Surrogate-model predictions

- wurtzite GaN, Si_Ga-Cr_i complex: estimated HSE06 fixed-charge binding energy for Si_Ga(+1) + Cr_i(0) → Si_Ga–Cr_i(+1) 0.25 eV
- monoclinic HfO2 [P21/c], Ca on Hf's site next to Se on O's site: ML-HSE06 binding energy (positive if they attract) (between neutral defects) 2.94 eV